| crystal | symmetry | system | functional | remark | result |
|---|---|---|---|---|---|
| Ag2CdSnSe4 | I-42m | (001) surface | ML-RPBE | - | COOH adsorption energy (RPBE) 0.9 eV |
| rhombohedral InSe(0001) on top of La2Pd2O5(110) | - | - | ML-r²SCAN+rVV10 with HSE06 band edges | - | valence band step from La2Pd2O5 to InSe -0.2 eV |
| KTa0.75Sb0.25O3/LaGa0.75Sc0.25O3 on SrTiO3(001) | - | - | an ML model of a dielectric-dependent hybrid + spin-orbit coupling | this method failed a lab check | valence band step from LaGa0.75Sc0.25O3 to KTa0.75Sb0.25O3 -0.4 eV |
| Be2Al10Cd3Te5Se15 | P-1 | - | ML-r²SCAN+rVV10 | without LO-TO splitting | top zone-centre optical mode 496 cm⁻¹ |
| a-Te0.59Sb0.3As0.11 | - | - | ML-r²SCAN+rVV10 | a learned potential made the glass | formation energy per atom 0.0 eV atom⁻¹ |
| In2Te3 | P2/m | neutral Va_Te, tellurium-rich environment | ML-r²SCAN+rVV10 | - | ΔEf 1.2 eV |
| CaMg2Bi2 | P-3m1 | La on Ca's site | ML-r²SCAN+rVV10 with HSE06 band edges | further charges may be stable | donor level (+/0) above Ev 1.0 eV |
| (102) La2MgPd surface | P4/mmm | - | ML-RPBE | - | CO adsorption energy (RPBE) -1.4 eV |
| In8As7N | F-43m | - | ML-r2SCAN | - | plasma frequency 0.6 eV |
| monolayer GaS on Y(0001) | - | - | ML-r²SCAN+rVV10 | - | unrelaxed W_sep 5.5 J/m^2 |
| K2SO4(001) on a LiF(100) substrate | - | - | ML-r²SCAN+rVV10 | this method failed a lab check | ideal work of separation (W_sep) 0.3 J/m^2 |
| C4H9FVO3P | P2_12_12_1 | - | ML-r²SCAN+rVV10 | - | electron effective mass m* 24 m_0 |